A fitted model's guesses for real and hypothetical materials.

Crystal & Functional & Remark & Static dielectric constant \\
\hline
melt-quenched amorphous Ge$_{21}$Sb$_{4}$Te$_{64}$Se$_{11}$ & ML-r²SCAN & a learned potential made the glass & 25.9 \\
melt-quenched amorphous 47BaO–40SiO$_{2}$–13TiO$_{2}$ (mol%) & ML-r²SCAN & a learned potential made the glass & 11.4 \\
amorphous Si66Y21Ca13 oxynitride with 53% N & ML-r²SCAN & a learned potential made the glass & 11.1 \\
melt-quenched amorphous Si$_{0.92}$B$_{0.08}$O$_{0.295}$N$_{1.11}$ & ML-r²SCAN & a learned potential made the glass & 7.48 \\
amorphous Ti85Mg15 oxide & ML-r²SCAN & a learned potential made the glass & 28.4 \\
amorphous Ni81Bi19 oxide & ML-r²SCAN & a learned potential made the glass & 16.0 \\
melt-quenched amorphous 33.3Y$_{2}$O$_{3}$–50.7SiO$_{2}$–16TiO$_{2}$ (mol%) & ML-r²SCAN & a learned potential made the glass & 13.1 \\
melt-quenched amorphous As$_{33}$Ge$_{13}$In$_{54}$ & ML-r²SCAN & a learned potential made the glass & 25.2 \\